Surrogate-model predictions

## film of tetragonal SrTiN₂(001) on tetragonal MgGeP₂(100)
ML-r2SCAN+rVV10 results
interface separation energy: 1 J m-2

## film of cubic LiTl(110) on tetragonal ZnSb₂O₆(101)
ML-r2SCAN+rVV10 results
remark: this method failed a lab check: work of separation
interface separation energy: 2.2 J m-2

## film of rhombohedral IrF₃(10-11) on cubic Ge(111)
ML-r2SCAN+rVV10 results
interface separation energy: 2.2 J m-2

## film of hexagonal Co(10-10) on tetragonal LaOCl(001)
ML-r2SCAN+rVV10 results
remark: this method failed a lab check: work of separation
interface separation energy: 0.6 J m-2

## film of hexagonal Co(10-11) on tetragonal NbPd₃(001)
ML-r2SCAN+rVV10 results
interface separation energy: 4.7 J m-2

## film of orthorhombic NiB(010) on rhombohedral Ca₂PI(10-14)
ML-r2SCAN+rVV10 results
remark: this method failed a lab check: work of separation
interface separation energy: 1 J m-2

## film of hexagonal MoS₂(0001) on tetragonal BaMoO₄(101)
ML-r2SCAN+rVV10 results
interface separation energy: 0.3 J m-2

## film of tetragonal Zr₉S₂(101) on orthorhombic Zr₃AlN(021)
ML-r2SCAN+rVV10 results
interface separation energy: 3.4 J m-2

## film of trigonal CaI₂(0001) on rhombohedral Ba₂NF(0001)
ML-r2SCAN+rVV10 results
interface separation energy: 0.3 J m-2

## film of trigonal Ag₂F(10-10) on cubic Pt(110)
ML-r2SCAN+rVV10 results
interface separation energy: 2.1 J m-2

## film of trigonal Ag₂F(01-11) on cubic ScNiSb(110)
ML-r2SCAN+rVV10 results
remark: this method failed a lab check: work of separation
interface separation energy: 2.4 J m-2

## film of cubic Ag(100) on rhombohedral Sr₂NBr(10-14)
ML-r2SCAN+rVV10 results
remark: this method failed a lab check: work of separation
interface separation energy: 0.9 J m-2

## film of tetragonal TaO₂(110) on hexagonal AuSn(10-11)
ML-r2SCAN+rVV10 results
interface separation energy: 1.2 J m-2

## film of cubic GaAs(100) on trigonal MgBe₂N₂(0001)
ML-r2SCAN+rVV10 results
interface separation energy: 0.6 J m-2

## film of orthorhombic Ru₂Si(001) on cubic GaN(110)
ML-r2SCAN+rVV10 results
remark: this method failed a lab check: work of separation
interface separation energy: 2.6 J m-2

## P63/mmc Cd(10-11) on I41md NbP(101)
ML-r2SCAN+rVV10 results
interface separation energy: 1.9 J m-2

## film of monoclinic CuAl(11-2) on cubic GeTe(100)
ML-r2SCAN+rVV10 results
remark: this method failed a lab check: work of separation
interface separation energy: 1.2 J m-2

## film of cubic GaP(110) on rhombohedral NaLuS₂(10-14)
ML-r2SCAN+rVV10 results
interface separation energy: 0.6 J m-2

## film of cubic Pd₃Sn(110) on cubic MgAl₂O₄(100)
ML-r2SCAN+rVV10 results
remark: this method failed a lab check: work of separation
interface separation energy: 1.3 J m-2

## film of cubic LaRu₂(111) on rhombohedral Al₂O₃(0001)
ML-r2SCAN+rVV10 results
remark: this method failed a lab check: work of separation
interface separation energy: 2.2 J m-2

## Ni(111)–BaO(110) interface
ML-r2SCAN+rVV10 results
remark: this method failed a lab check: a work of adhesion's change between two substrates
work of interfacial separation per unit area: 1.3 J m-2

## film of orthorhombic Pb₂OClF(010) on cubic GaAs(110)
ML-r2SCAN+rVV10 results
interface separation energy: 0.6 J m-2

## film of trigonal Te(10-10) on orthorhombic Al₂TiO₅(010)
ML-r2SCAN+rVV10 results
interface separation energy: 0.3 J m-2

## film of hexagonal YSi₂(11-20) on rhombohedral Al₂O₃(0001)
ML-r2SCAN+rVV10 results
remark: this method failed a lab check: work of separation
interface separation energy: 1.3 J m-2

## film of tetragonal Sr₂Nb₅O₉(001) on tetragonal Sn(110)
ML-r2SCAN+rVV10 results
interface separation energy: 1.2 J m-2

## I4/m Nb5Te4(110) on Fm-3m Au(110)
ML-r2SCAN+rVV10 results
interface separation energy: 1.3 J m-2

## film of cubic TaRuSb(100) on cubic PbTiO₃(100)
ML-r2SCAN+rVV10 results
interface separation energy: 1.7 J m-2

## film of rhombohedral Ni₃Se₂(10-11) on monoclinic Ni₃Sn₄(001)
ML-r2SCAN+rVV10 results
interface separation energy: 1.3 J m-2

## film of tetragonal TaAs(101) on cubic V₃Sb(111)
ML-r2SCAN+rVV10 results
interface separation energy: 3.8 J m-2

## film of orthorhombic ZrSi₂(001) on orthorhombic NbB(111)
ML-r2SCAN+rVV10 results
interface separation energy: 3.8 J m-2

## Pb(111) on Al-ended LiAlO2(101) (γ-LiAlO2 structure)
ML-r2SCAN+rVV10 results
remark: this method failed a lab check: a work of adhesion's change between two substrates
work of interfacial separation per unit area: 0.6 J m-2

## Fm-3m ThP(100) on P63/mmc WSe2(0001)
ML-r2SCAN+rVV10 results
remark: this method failed a lab check: work of separation
interface separation energy: 0.6 J m-2